ML-r2SCAN+U and HSE06 predicts that NiFe2Sb2P6O24 (space group R-3) has a static ε_r of 7.6. ML-r2SCAN+rVV10 gives SnBeAg2S4 (space group I-4) a static ε_r of 9.2. ML-r2SCANh predicts that Cs2NaMn(CN)6 (space group P21/c) has a static ε_r of 5.60. ML-r2SCAN and HSE06 predicts that RhMgLiF6 (space group P4_2nm) has a static ε_r of 5.32. ML-r2SCAN+U, with HSE06's ε∞ gives Na4Cu2GeSnO8 (space group P-1) a static ε_r of 9.1. ML-DFT-r2SCAN gives K3CsP4H4N4O8 (space group I4/mmm) a static ε_r of 6.26. ML-r2SCAN0 predicts that Sr(OH)2 (space group Pnma) has a static ε_r of 8.1. ML-r2SCANh predicts that AgZn2GaTe4 (space group I-4) has a static ε_r of 10.6. ML-DFT-r2SCAN gives MgAg2SiSe2S2 (space group C2) a static ε_r of 8.4. ML-DFT-r2SCAN predicts that PbBr4O12 (space group P-1) has a static ε_r of 12.1. ML-DFT-r2SCAN gives Y7LaO12 (space group C2/c) a static ε_r of 13.9. ML-DFT-HSE06 gives OsCd2BeMg2O7 (space group I-4) a static ε_r of 11.5. ML-DFT-r2SCAN gives CaSn2S4 (space group Pnma) a static ε_r of 16.8. ML-r2SCAN and r2SCAN+rVV10 gives Cd3K2Te4 (space group Ibam) a static ε_r of 11.5. ML-DFT-r2SCAN predicts that TiZnCsOF5 (space group Imma) has a static ε_r of 12.5. ML-r2SCAN+U, with HSE06's ε∞ gives Li3CaFe2P3O12 (space group C2/c) a static ε_r of 9.2. ML-HSEsol predicts that CaSb4Se7 (space group C2) has a static ε_r of 54.9. ML-DFT-r2SCAN gives YAl3B4O12 (space group R32) a static ε_r of 10.3. ML-DFT-HSE06 gives InYMgO4 (space group Pca2_1) a static ε_r of 13.7. ML-r2SCANh predicts that Ba2HfO4 (space group I4/mmm) has a static ε_r of 28.1. ML-PBEsol+U gives BeMgSiO4 (space group Cmcm) a static ε_r of 8.0. ML-r2SCAN and r2SCAN+rVV10 gives La3Mg2InGeS10 (space group Cmc21) a static ε_r of 16.0. ML-r2SCAN and r2SCAN+rVV10 predicts that CsSnCl3 (space group P21/c) has a static ε_r of 9.0. ML-DFT-r2SCAN gives InCuSb2S5 (space group Cmc2_1) a static ε_r of 42.6.